Machine-learning estimates, not calculations

| Crystal | Space group | Case | Functional | Remark | Result |
|---|---|---|---|---|---|
| HfO2 | Pca21 | Ni on Hf's site next to Y on Hf's site | ML-predicted DFT-HSE06 | shallow levels aren't counted | (−1/−2) double acceptor level above the valence band 1.82 eV |
| diamond cubic Si | Fd-3m | interstitial Cl next to interstitial Mn | ML-predicted DFT-HSE06 | shallow levels aren't counted | (+2/+1) double donor level above the valence band 0.51 eV |
| bixbyite In2O3 | Ia-3 | C on O's site next to Ca on In's site | ML-DFT-HSE06 | shallow levels aren't counted | (+5/+3) transition level above the valence band 2.01 eV |
| h-BN | - | pair made of an interstitial O atom and a Cl atom occupying a N lattice site | surrogate DFT-HSE06 | shallow levels aren't counted | (+1/0) donor level above the valence band 2.37 eV |
| 4H-SiC | - | pair made of a S atom occupying a C lattice site and a Cl atom occupying a C lattice site | ML-estimated DFT-HSE06 | shallow levels aren't counted | (+3/+1) transition level above the valence band 1.87 eV |
| AlN | - | pair made of a Mn atom occupying an Al lattice site and a Mn atom occupying an Al lattice site | ML-DFT-HSE06 | shallow levels aren't counted | (+1/0) donor level above the valence band 1.24 eV |
| α-Al2O3 | R-3c | Li on Al's site next to a vacancy of Al | ML-DFT-HSE06 | shallow levels aren't counted | (−3/−4) transition level above the valence band 2.56 eV |
| beta-Ga2O3 | C2/m | pair made of an interstitial Cl atom and a N atom occupying an O lattice site | surrogate DFT-HSE06 | shallow levels aren't counted | (0/−1) acceptor level above the valence band 3.78 eV |
| anatase TiO2 | I4_1/amd | pair made of an interstitial N atom and a Be atom occupying a Ti lattice site | ML-predicted DFT-HSE06 | shallow levels aren't counted | (0/−1) acceptor level above the valence band 2.74 eV |
| zinc-blende SiGe | - | pair made of an interstitial vanadium atom and a Ga atom occupying a Si lattice site, ordered alloy | ML-predicted DFT-HSE06 | shallow levels aren't counted | (+1/0) donor level above the valence band 0.6 eV |
| wurtzite GaN | P63mc | interstitial H next to interstitial O | estimated DFT-HSE06 | shallow levels aren't counted | (+1/−1) transition level above the valence band 2.03 eV |
| monoclinic HfZrO4 | Pc | pair made of a Cd atom occupying a Hf lattice site and a C atom occupying an O lattice site, ordered alloy | surrogate DFT-HSE06 | shallow levels aren't counted | (+2/0) transition level above the valence band 3.43 eV |